Estimates for ideal, clean interfaces

P-4m2 HgCdTe2(112) [zincblende (110)] on I-42d CuAlS2(110); ML-predicted r²SCAN+rVV10; work of separation: 0.31 J/m2
trigonal Sb₂Te(0001) on tetragonal Tb₂O₂Te(103); ML-predicted r²SCAN+rVV10 (remark: this method failed a lab check: work of separation); work of separation: 0.45 J/m2